Learned estimates of DFT results for real and hypothetical materials (not calculations)

| compound | symmetry | theory | remark | highest optical phonon frequency at Γ [1/cm] |
|---|---|---|---|---|
| Sn3SiO8 | Immm | ML-r2SCAN | without LO-TO splitting | 817 |
| P5 Si4 Zn1 | P1, No. 1 | ML-r2SCAN | without LO-TO splitting | 516 |